## BaHfxTi1−xO3 (x = 0.75)/SrxPb1−xTiO3 (x = 0.5) heterojunction on a (001) SrSnO3 substrate
an ML model of a dielectric-dependent hybrid with spin–orbit coupling results
remark: this method failed a lab check
hole barrier from the first layer into the second: -1.1 eV

## LaPd8Sc4 (I4/mmm)
ML-DFT (r2SCAN) results
formation energy: -0.9 eV per atom

## In0.1875Al0.8125As0.1875P0.8125/Si heterojunction on a (001) Ge substrate
ML-HSE06 with spin–orbit coupling results
remark: this method failed a lab check
electron barrier from the first layer into the second: -0.5 eV

## Pt3Sn(111) on NaCl(001) (rock salt structure)
ML-r²SCAN+rVV10 results
remark: this method failed a lab check
work of separation: 0.4 J/m²

## Dy2HfO5 (P2_1)
ML-hybrid DFT (HSE06) results
electronic permittivity: 3.7

## Y3ScO6 (Cmc2_1), (150)-oriented surface
ML-DFT (r2SCAN) results
ionization potential: 5.4 eV

## Y3MnAlS7 (R3m)
ML-r²SCAN and HSE06 results
electronic permittivity: 5.8

## LaPdS (P6_3/mmc), La vacancy hopping, path: the easiest
ML-r²SCAN on a learned potential's paths results
migration barrier: 2.2 eV

## Mg2SrPt (Amm2)
ML-DFT (r2SCAN) results
shear modulus: 22 GPa

## Co(0001)/1L-phosphorene junction
ML-r²SCAN+rVV10 results
unrelaxed work of separation: 3.3 J/m²

## Ag7Fe11O20 (C2/m)
ML-r²SCAN+U results
shear modulus: 34 GPa

## bilayer of HfS2
ML-r²SCAN+rVV10 results
remark: this method failed a lab check
work of separation: 0.27 J/m²

## AlAs/AlxGa1−xSb (x = 0.5625) heterojunction on a (001) GaAs substrate
ML-HSE06 with spin–orbit coupling results
remark: this method failed a lab check
hole barrier from the first layer into the second: -1.5 eV

## SrNi2Si2 (I4/mmm)
ML-DFT (r2SCAN) results
plasma frequency: 5.2 eV

## KBi3F10 (Fm-3m)
ML-DFT (r2SCAN) results
electronic permittivity: 3.0

## YCuZn (Pnma), (201) surface
ML-r²SCAN+rVV10 results
surface energy: 1.5 J/m²

## CoRhPt (I4mm)
ML-DFT (r2SCAN) results
bulk modulus: 238 GPa

## Tl2In14Se9S8 (P6_222)
ML-DFT (r2SCAN) results
predicted band gap: 1.3 eV

## GaAs0.75Sb0.25/In0.6875Al0.3125P on AlP0.625Sb0.375(001)
ML-HSE06 with spin–orbit coupling results
remark: this method failed a lab check
electron barrier from the first layer into the second: 0.3 eV

## copper scandium oxide (CuScO2) (P6_3/mmc), Mg_Cu center
ML-hybrid DFT (HSE06) results
remark: further charges may be stable
transition level above valence band (0/-1): 2.8 eV

## LaYIn2 (Fm-3m), (221)-oriented surface
ML-DFT (r2SCAN) results
surface energy: 0.9 J/m²

## Gd3Si5 in contact with c-BN(110)
ML-r²SCAN with HSE06 band edges results
remark: this method failed a lab check; 4f levels left out
electron barrier: 2.6 eV

## FeRu3Al2 (P-3m1), (11-26)-oriented surface
ML-DFT (r2SCAN) results
surface energy: 2.8 J/m²

## ThIr (Cmcm)
ML-DFT (r2SCAN) results
mean linear thermal expansion at 300 K: 8 ppm/K